Properties predicted by machine learning.

Calculations on the potassium(110)–rock salt-type potassium bromide (110) interface with ML-r2SCAN+rVV10 (remark: this method failed a lab check) yield a work of separation of 0.19 J/m².
With ML-r2SCAN+rVV10, we obtain for the platinum(111)–TaN-terminated ε-Fe2N-type ditantalum nitride (10−11) interface (remark: this method failed a lab check) a work of separation of 3.78 J/m².
With ML-r2SCAN+rVV10, we obtain for the tantalum(110)–tugarinovite-type molybdenum dioxide (−101) interface (remark: this method failed a lab check) a work of separation of 3.62 J/m².
Calculations on the tantalum(110)–TaN-terminated ε-Fe2N-type ditantalum nitride (10−11) interface with ML-r2SCAN+rVV10 (remark: this method failed a lab check) yield a work of separation of 4.06 J/m².
With ML-r2SCAN+rVV10, we obtain for the chromium(110)–molybdenum disilicide-type tungsten disilicide (001) interface (remark: this method failed a lab check) a work of separation of 4.22 J/m².
With ML-r2SCAN+rVV10, we obtain for the indium(101)–rock salt-type lithium chloride (001) interface (remark: this method failed a lab check) a work of separation of 0.25 J/m².
Calculations on the nickel monoaluminide (110)–B-terminated aluminium diboride-type vanadium diboride (0001) interface with ML-r2SCAN+rVV10 (remark: this method failed a lab check) yield a work of separation of 3.52 J/m².
Calculations on TiN(001) on BaF2(110) (fluorite structure) with ML-r2SCAN+rVV10 (remark: this method failed a lab check) yield a work of separation of 0.59 J/m².
Calculations on the antimony(0001)–FeB-type titanium monoboride (101) interface with ML-r2SCAN+rVV10 (remark: this method failed a lab check) yield a work of separation of 1.59 J/m².
With ML-r2SCAN+rVV10, we obtain for Na(110) on YF3(001) (β-YF3 structure) (remark: this method failed a lab check) a work of separation of 0.57 J/m².
With ML-r2SCAN+rVV10, we obtain for the yttrium(0001)–wurtzite-type beryllium oxide (11−20) interface (remark: this method failed a lab check) a work of separation of 1.08 J/m².
Calculations on the AgMg(110)–Mg-terminated cubic perovskite-type potassium magnesium fluoride (001) interface with ML-r2SCAN+rVV10 (remark: this method failed a lab check) yield a work of separation of 0.55 J/m².
With ML-r2SCAN+rVV10, we obtain for the osmium(0001)–rutile-type iridium oxide (110) interface (remark: this method failed a lab check) a work of separation of 2.78 J/m².
With ML-r2SCAN+rVV10, we obtain for the CuZn(110)–rutile-type zinc fluoride (110) interface (remark: this method failed a lab check) a work of separation of 0.64 J/m².
With ML-r2SCAN+rVV10, we obtain for CuAu(101) on NaTaO3(001) (orthorhombic perovskite structure) (remark: this method failed a lab check) a work of separation of 0.73 J/m².
With ML-r2SCAN+rVV10, we obtain for the thallium(0001)–rutile-type zinc fluoride (110) interface (remark: this method failed a lab check) a work of separation of 0.50 J/m².
With ML-r2SCAN+rVV10, we obtain for the ruthenium(0001)–ζ-Fe2N-type divanadium carbide (110) interface (remark: this method failed a lab check) a work of separation of 4.85 J/m².
With ML-r2SCAN+rVV10, we obtain for the tungsten(110)–B-terminated CuAl2-type dimolybdenum boride (001) interface (remark: this method failed a lab check) a work of separation of 5.62 J/m².
With ML-r2SCAN+rVV10, we obtain for the nickel(001)–fluorite-type lead fluoride (111) interface (remark: this method failed a lab check) a work of separation of 0.97 J/m².
With ML-r2SCAN+rVV10, we obtain for Pt(001) on WSi2(110) (molybdenum disilicide structure) (remark: this method failed a lab check) a work of separation of 5.00 J/m².
Calculations on Rh(001) on Sn-ended Zr2SnC(0001) (211 MAX structure) with ML-r2SCAN+rVV10 (remark: this method failed a lab check) yield a work of separation of 4.35 J/m².
Calculations on Ru(0001) on Pt2Si(112) (ThH2 structure) with ML-r2SCAN+rVV10 (remark: this method failed a lab check) yield a work of separation of 4.04 J/m².
Calculations on the platinum(001)–niobium monoxide-type niobium monoxide (110) interface with ML-r2SCAN+rVV10 (remark: this method failed a lab check) yield a work of separation of 4.19 J/m².
Calculations on the magnesium(0001)–Mg-terminated cubic perovskite-type potassium magnesium fluoride (001) interface with ML-r2SCAN+rVV10 (remark: this method failed a lab check) yield a work of separation of 0.36 J/m².
Calculations on the platinum(111)–rock salt-type hafnium nitride (001) interface with ML-r2SCAN+rVV10 (remark: this method failed a lab check) yield a work of separation of 4.50 J/m².
Calculations on Hf(0001) on Ti-ended Ti2AlN(0001) (211 MAX structure) with ML-r2SCAN+rVV10 (remark: this method failed a lab check) yield a work of separation of 4.40 J/m².
With ML-r2SCAN+rVV10, we obtain for the platinum(111)–molybdenum disilicide-type molybdenum disilicide (101) interface (remark: this method failed a lab check) a work of separation of 4.50 J/m².
With ML-r2SCAN+rVV10, we obtain for Fe(110) on Ga-ended Ti2GaC(0001) (211 MAX structure) (remark: this method failed a lab check) a work of separation of 3.85 J/m².
With ML-r2SCAN+rVV10, we obtain for the silver(001)–spinel-type zinc aluminate (001) interface (remark: this method failed a lab check) a work of separation of 0.75 J/m².
Calculations on the copper(111)–rock salt-type titanium nitride (110) interface with ML-r2SCAN+rVV10 (remark: this method failed a lab check) yield a work of separation of 2.79 J/m².
Calculations on the platinum(001)–rock salt-type hafnium carbide (001) interface with ML-r2SCAN+rVV10 (remark: this method failed a lab check) yield a work of separation of 3.70 J/m².
Calculations on the thallium(0001)–rutile-type ruthenium dioxide (110) interface with ML-r2SCAN+rVV10 (remark: this method failed a lab check) yield a work of separation of 1.50 J/m².